| Crystal | Space group | Theory | Remark | Result |
|---|---|---|---|---|
| a-SiO2/(Tb,Rb)O_x/a-HfO2 (Tb:Rb = 75:25 in the interlayer) | - | ML-r2SCAN meta-GGA | a learned potential made the glass; this method failed a lab check; the HfO2 is largely crystalline | threshold voltage shift -0.819 V |
| ordered Zr0.5Ti0.5FeAl | I-42d | ML-r2SCAN meta-GGA | - | estimated E_gap 0.00 eV |
| ordered Zr0.25Ti0.75Si | Pmmn | ML-r2SCAN meta-GGA | - | estimated E_gap 0.00 eV |
| crystalline ScTaN2 on amorphous ZrO2 with 4.5 O/nm² between them | - | ML-r2SCAN meta-GGA | a learned potential made the glass; this method failed a lab check | gate electrode EWF 4.06 eV |